Machine-learning estimates for real and hypothetical materials (not simulated directly).

Calculations on Zn3O2Te [Cmc21] with ML-r2SCAN+SOC yield a r2SCAN gap with the coupling of 0.94 eV.
Calculations on the AlP0.375Sb0.625/AlAs0.625P0.375 heterojunction grown on Ge(110) with ML-HSE06+SOC yield an estimated second layer's gap of 2.02 eV.
With ML-r2SCAN+U shifted to the HSE06 gap, we obtain for Zn2FeAsO6 [P1] a Abbe number of 19.5.
Calculations on CaCo2O4 [P4/nmm] (at 300 K) with ML-DFT (r2SCAN) yield a frequency below which heat is carried (50%) of 89.7 cm-1.